Estimates for ideal, clean interfaces

tetragonal pentamolybdenum trisilicide (101) grown on CsCl-type TbZn(110) was studied in surrogate r2SCAN+rVV10, where its work of separation equals 3.22 J/m^2.